Properties predicted by machine learning for known or invented materials.

## a-SiC$_{3.318}$N$_{0.227}$ (density 2.705 g/cm³)
ML-r²SCAN+rVV10 results
remark: a learned potential made the glass; the potential biases the coordination
mean coordination: 3

## trigonal Br$_6$FrLiPb (#149)
ML-r²SCAN+rVV10 shifted to the HSE06 gap results
birefringence Δn at long wavelengths: 0.03